Predictions of a model fitted to DFT for real and hypothetical materials:

CaYIn2Si5Sn5(211) surface [I-4m2, #119]
functional: ML-r²SCAN
surface energy: 0.65 J/m2

Sc7TaGe3C3 [I-4]
functional: ML-r²SCAN
phonon-limited resistivity at 300 K: 105 μΩ cm

SrNb2Se6 [P21/c], Nb and Sr on each other's sites, charge: 0
functional: ML-r²SCAN
energy to exchange two nearby atoms: 3.06 eV

Ni in Ru at 400 K
functional: ML-r²SCAN
free energy of segregation to grain boundaries: -0.37 eV

1L-ZrSe2 on a Re (10-10) electrode
functional: ML-r2SCAN+rVV10
unrelaxed work of separation: 1.93 J/m²

K2TiSi6O15 [P2_1, #4], neutral V_O center, O-rich regime
functional: ML-r²SCAN
defect formation energy: 5.28 eV

calcium zinc manganese oxide Ca3ZnMnO6 [R-3c, #167], oxygen diffusion via vacancies, ion charge: 2, path: the easiest
functional: ML-r2SCAN+U on a learned potential's paths
migration barrier: 0.74 eV

Zr5Te4 on BAs(001)
functional: ML-r²SCAN
interface energy: 0.38 J/m²

mercury zirconium fluoride Hg2ZrF8 [I222, #23], (013) surface plane, from the bulk band edges
functional: ML-HSE
ionization energy: 9.95 eV

amorphous La90Sc10 oxide
functional: ML-r2SCAN+rVV10
remark: a learned potential made the glass
formation energy: -3.67 eV/atom

Ra5GeBr5 [C2/m]
functional: ML-r²SCAN
bulk modulus: 18.7 GPa

Rh (111) coating on tetragonal zirconia-type ZrO2 (001)
functional: ML-r2SCAN+rVV10 with HSE06 band edges
electron barrier: 1.78 eV